These calculated values have been blurred a little, so none is exact

monoclinic HfO2 in P21/c, Ti on Hf's site next to interstitial H; approximate HSE06; complex binding energy (Ti_Hf²⁻ + Hᵢ⁻ -> (Ti_Hf–Hᵢ)³⁻, energy cost of separating the pair): -0.51 eV